Estimates, from a fitted model

Columns: ML-estimated Debye θ [K]; ML-estimated incompressibility [GPa]
Sc$_{0.02}$Mg$_{0.98}$Pd$_{2}$Sb is 201 110
La2 Re3 Si5 is 347 150
F3 Ge1 K1 is 222 17
Co1 Hg7 Te8 is 134 41
Ga$_{0.02}$TePb$_{0.98}$ is 167 40
Ba2 Os2 S7 is 210 42
Cl9 Nb1 Ni2 is 197 17
Mn2 Mo1 Ti12 (space group C2/c) is 353 120
Ba1 Bi2 Pd1 is 169 54
Li6MnTe4 is 225 29
F$_{2}$ is 157 4.0
Rb$_{0.75}$Cs$_{0.25}$ is 50.4 2.4
Bi1 Cr1 Sm1 is 196 65
Zr$_{2}$Pd$_{0.49}$Fe$_{0.51}$ is 226 110
Ba$_{0.16}$K$_{0.84}$SbO$_{3}$ is 423 90
Pd5GeSi is 315 170
Ba11 Sb12 Zn6 is 195 36
Ba1 Bi1 Pt1 is 154 61
Gd1 Nb6 Sn4 is 313 130
Dy$_{0.12}$Ce$_{0.88}$Ga$_{3}$ is 276 80
LaRh3B0.5C1.5 is 376 190
Ti$_{0.48}$Cr$_{0.52}$B$_{2}$ is 1079 240
Sb3 Sn1 Zr5 is 293 110
Nb6B7 is 771 270
Ca2 Li3 Mg4 Pr1 Sb6 is 281 42
Mn$_{1.596}$Mg$_{1.064}$Rh$_{5}$Ga$_{2}$ is 349 180
EuCo2Ge9 is 318 90
As2 Ho1 Ir2 is 241 160
Ga2Si is 339 68
Li17Ge4 is 415 28
NaH$_{4}$IC$_{4}$O$_{5}$ is 248 14
SiMo5C2 is 503 280